Machine-learning estimates, not calculations

When a C atom at an interstitial site beside a Sn atom occupying a Hf site in monoclinic HfO2 (P21/c) is calculated with ML-estimated HSE06 (remark: shallow levels aren't counted), the ε(-2/-4) referenced to the valence band edge is 4.9 eV. We ran ML-predicted HSE06 on the Mn interstitial immediately neighbouring the V_In defect in bixbyite In2O3 (remark: shallow levels aren't counted) and found that its +2/+1 ionization level above the VBM is 1.33 eV.